Properties predicted by machine learning (not first-principles results):

Calculations on Sb (0001) deposited on polar orthorhombic hafnia-type ZrO2 (100) with ML-r2SCAN+rVV10 with HSE06 band edges yield an n-type barrier height of 1.7 eV.
With ML-r2SCAN+rVV10, we obtain for germanium-silicon-selenium glass (66 at.% Ge, 6 at.% Si and 28 at.% Se) (remark: a learned potential made the glass) a Young's modulus of 56 GPa.